Predictions of a model fitted to DFT for possibly hypothetical materials (not first-principles results):

Zn₀.₆₈₇₅Cd₀.₃₁₂₅Se/Zn₀.₅₆₂₅Mg₀.₄₃₇₅S₀.₀₆₂₅Se₀.₆₈₇₅Te₀.₂₅ heterostructure, (001) orientation, at the in-plane lattice constant of Zn₀.₆₂₅Cd₀.₃₇₅Se / ML-HSE06 + SOC / predicted bandgap of Zn₀.₆₈₇₅Cd₀.₃₁₂₅Se 1.90 eV
Cd0.125Zn0.875O/In0.125Al0.875N on GaN(10−10) / ML-HSE06 + SOC / predicted bandgap of Cd₀.₁₂₅Zn₀.₈₇₅O 2.15 eV
Zn0.1875Cd0.8125S/In0.1875Al0.25Ga0.5625As on Al0.25Ga0.75Sb(110) / ML-HSE06 + SOC / predicted bandgap of Zn₀.₁₈₇₅Cd₀.₈₁₂₅S 1.50 eV
In₀.₆₂₅Ga₀.₃₇₅Sb/In₀.₂₅Ga₀.₇₅As₀.₄₃₇₅Sb₀.₅₆₂₅ heterostructure, (001) orientation, at the in-plane lattice constant of GaSb / ML-HSE06 + SOC / predicted bandgap of In₀.₆₂₅Ga₀.₃₇₅Sb 0.202 eV
In₀.₁₈₇₅Al₀.₁₈₇₅Ga₀.₆₂₅N/AlN heterostructure, (0001) orientation, at the in-plane lattice constant of GaN / ML-HSE06 + SOC / predicted bandgap of In₀.₁₈₇₅Al₀.₁₈₇₅Ga₀.₆₂₅N 2.87 eV
Al0.4375Ga0.5625P0.6875Sb0.3125/GaAs0.875Sb0.125 on GaSb(001) / ML-HSE06 + SOC / predicted bandgap of Al₀.₄₃₇₅Ga₀.₅₆₂₅P₀.₆₈₇₅Sb₀.₃₁₂₅ 0.57 eV
AlAs/Si0.78125Ge0.21875 on Si0.625Ge0.375(001) / ML-HSE06 + SOC / predicted bandgap of AlAs 1.66 eV
In₀.₄₃₇₅Al₀.₅₆₂₅As₀.₆₂₅Sb₀.₃₇₅/Al₀.₅Ga₀.₅As₀.₁₈₇₅Sb₀.₈₁₂₅ heterostructure, (001) orientation, at the in-plane lattice constant of GaSb / ML-HSE06 + SOC / predicted bandgap of In₀.₄₃₇₅Al₀.₅₆₂₅As₀.₆₂₅Sb₀.₃₇₅ 1.02 eV
InAs/GaAs0.3125Sb0.6875 on GaSb(001) / ML-HSE06 + SOC / predicted bandgap of InAs 0.257 eV
InAs/ZnSe heterostructure, (001) orientation, at the in-plane lattice constant of In₀.₅Al₀.₅As / ML-HSE06 + SOC / predicted bandgap of InAs 0.334 eV
Al₀.₅₆₂₅Ga₀.₄₃₇₅Sb/MgSe₀.₂₅Te₀.₇₅ heterostructure, (001) orientation, at the in-plane lattice constant of ZnTe / ML-HSE06 + SOC / predicted bandgap of Al₀.₅₆₂₅Ga₀.₄₃₇₅Sb 1.25 eV
Si₀.₅₃₁₂₅Ge₀.₄₆₈₇₅/Si₀.₈₄₃₇₅Ge₀.₁₅₆₂₅ heterostructure, (110) orientation, at the in-plane lattice constant of Si / ML-HSE06 + SOC / predicted bandgap of Si₀.₅₃₁₂₅Ge₀.₄₆₈₇₅ 0.70 eV
In0.5Al0.5As/InP on GaAs(001) / ML-HSE06 + SOC / predicted bandgap of In₀.₅Al₀.₅As 1.50 eV
ZnSe/Al₀.₂₅Ga₀.₇₅As₀.₈₇₅Sb₀.₁₂₅ heterostructure, (001) orientation, at the in-plane lattice constant of ZnSe / ML-HSE06 + SOC / predicted bandgap of ZnSe 2.34 eV
GaAs₀.₂₅Sb₀.₇₅/GaAs₀.₅₆₂₅P₀.₄₃₇₅ heterostructure, (001) orientation, at the in-plane lattice constant of InP / ML-HSE06 + SOC / predicted bandgap of GaAs₀.₂₅Sb₀.₇₅ 0.63 eV
In0.375Ga0.625As0.4375P0.5625/In0.125Al0.875As0.375Sb0.625 on InP(001) / ML-HSE06 + SOC / predicted bandgap of In₀.₃₇₅Ga₀.₆₂₅As₀.₄₃₇₅P₀.₅₆₂₅ 0.99 eV
Si₀.₅Ge₀.₃₇₅Sn₀.₁₂₅/Al₀.₅₆₂₅Ga₀.₄₃₇₅As₀.₆₈₇₅P₀.₃₁₂₅ heterostructure, (001) orientation, at the in-plane lattice constant of Si₀.₆₈₇₅Ge₀.₃₁₂₅ / ML-HSE06 + SOC / predicted bandgap of Si₀.₅Ge₀.₃₇₅Sn₀.₁₂₅ 0.61 eV
ZnS/Al₀.₅Ga₀.₅P heterostructure, (001) orientation, at the in-plane lattice constant of GaAs / ML-HSE06 + SOC / predicted bandgap of ZnS 2.62 eV
Si0.75Ge0.25/GaAs on Ge(110) / ML-HSE06 + SOC / predicted bandgap of Si₀.₇₅Ge₀.₂₅ 0.89 eV
Si₀.₁₈₇₅Ge₀.₈₁₂₅/In₀.₆₂₅Al₀.₃₇₅P heterostructure, (001) orientation, at the in-plane lattice constant of Si / ML-HSE06 + SOC / predicted bandgap of Si₀.₁₈₇₅Ge₀.₈₁₂₅ 0.64 eV
AlAs0.75Sb0.25/AlAs0.625P0.375 on In0.75Al0.25As(001) / ML-HSE06 + SOC / predicted bandgap of AlAs₀.₇₅Sb₀.₂₅ 1.38 eV
CdS₀.₁₈₇₅Se₀.₈₁₂₅/ZnTe heterostructure, (001) orientation, at the in-plane lattice constant of InAs / ML-HSE06 + SOC / predicted bandgap of CdS₀.₁₈₇₅Se₀.₈₁₂₅ 1.45 eV
Ge/Al₀.₁₈₇₅Ga₀.₈₁₂₅As₀.₆₂₅P₀.₃₇₅ heterostructure, (110) orientation, at the in-plane lattice constant of Ge / ML-HSE06 + SOC / predicted bandgap of Ge 0.71 eV
Al₀.₁₂₅Ga₀.₈₇₅As₀.₈₁₂₅Sb₀.₁₈₇₅/GaAs₀.₄₃₇₅P₀.₅₆₂₅ heterostructure, (001) orientation, at the in-plane lattice constant of AlAs₀.₈₇₅P₀.₁₂₅ / ML-HSE06 + SOC / predicted bandgap of Al₀.₁₂₅Ga₀.₈₇₅As₀.₈₁₂₅Sb₀.₁₈₇₅ 1.19 eV